# Neural-network predictions for possibly hypothetical materials

With an ML model of a dielectric-dependent hybrid with spin–orbit coupling, we obtain for NaSbO3/CaHfO3 on GdScO3(001) (remark: this method failed a lab check) an Ev(NaSbO3) - Ev(CaHfO3) of -0.4 eV.
Calculations on a-Hf25Ti8.3O66.7 with ML-r2SCAN+rVV10 (remark: a learned potential made the glass) yield an elastic modulus of 145 GPa.
With ML-DFT (r2SCAN), we obtain for the (100) surface of Rb2PbO3 [Cmc21] an ionization potential of 3.6 eV.
With ML-r2SCAN+rVV10 with HSE06 band edges, we obtain for the Sb2Te3 (0001)/CuInS2 (110) interface an Ev(Sb2Te3) - Ev(CuInS2) of 0.4 eV.
Calculations on orthorhombic Os4Fe3Cr [Amm2] with ML-DFT (r2SCAN) yield a plasma frequency of 3.4 eV.
Calculations on hexagonal VAuS2 [P63/mmc] with ML-r2SCAN+rVV10 yield a hole eff. mass of 1.2 m0.
With ML-r2SCAN+rVV10, we obtain for P-3m1 SnS2(0001) on P3121 GeO2(10-10) (remark: this method failed a lab check) a work of interfacial separation of 0.3 J/m².
With ML-r2SCAN with HSE06 band edges, we obtain for the point defect V_La in rhombohedral LaBa2SbO6 [R-3] (remark: further charges may be stable) a (0/1+) thermodynamic transition level above the valence band edge of 1.3 eV.
With ML-r2SCAN+rVV10, we obtain for R-3m Ti5Al2C3(0001) on Pm-3m CsPbBr3(100) (remark: this method failed a lab check) a work of interfacial separation of 2.3 J/m².
With ML-hybrid DFT (HSE06), we obtain for monoclinic MoK3N3 [C2/m] a predicted E_gap of 2.5 eV.
With ML-DFT (r2SCAN), we obtain for rhombohedral Ga8PTe4S3 [R-3m] a formation energy of -0.4 eV per atom.
With ML-DFT (r2SCAN), we obtain for monoclinic Pt7RhSi8 [Pm] a modulus of rigidity (G) of 84 GPa.
With ML-r2SCAN+rVV10 with HSE06 band edges, we obtain for the point defect K_i in orthorhombic CsSeCN (cesium selenocyanate) [Pnma] (remark: further charges may be stable) a (0/1+) thermodynamic transition level above the valence band edge of 3.4 eV.
With ML-r2SCAN+rVV10, we obtain for monoclinic Hf3Ba6Se8S4 [P2/c] (remark: without LO-TO splitting) a maximum zone-center phonon frequency (no LO-TO splitting) of 377 cm-1.
Calculations on Bi2NiPtO6 [R3] with ML-r2SCAN+U yield a predicted E_gap of 1.7 eV.
Calculations on HfSe3 (001) covered by Cu (110) with ML-r2SCAN+rVV10 with HSE06 band edges (remark: this method failed a lab check) yield an n-type SBH of 0.2 eV.
Calculations on P-3m1 CaMg2N2(10-11) on Pcca BiGaO3(001) with ML-r2SCAN+rVV10 with HSE06 band edges yield an Ev(CaMg2N2) - Ev(BiGaO3) of 1.6 eV.
Calculations on the point defect V_Cu^{×} in cubic AlCuLi2 [F-43m] (Cu-rich) with ML-DFT (r2SCAN) yield a formation energy of 0.9 eV.
With ML-DFT (r2SCAN), we obtain for orthorhombic Co8Fe9B2 [Cmmm] an incompressibility of 199 GPa.
Calculations on rhombohedral Al4KCs3Se4S4 [R3m] with ML-r2SCANh yield a predicted E_gap of 3.9 eV.
With ML-r2SCAN+rVV10, we obtain for monoclinic Zn4Ge2O3F12 [P21] a me* of 0.8 m0.
With ML-r2SCAN+rVV10 with HSE06 band edges, we obtain for cubic ZnS (100) covered by ScPt (110) (remark: this method failed a lab check) an n-type SBH of 1.4 eV.
Calculations on ZrW2/GaN (0001) with ML-DFT (r2SCAN) yield an interface energy per unit area of -1.4 J/m².
With ML-r2SCAN+rVV10, we obtain for the point defect V_Te^{×} in tetragonal SnHgK2Te4 [I-42m] (Te-rich) a formation energy of 1.3 eV.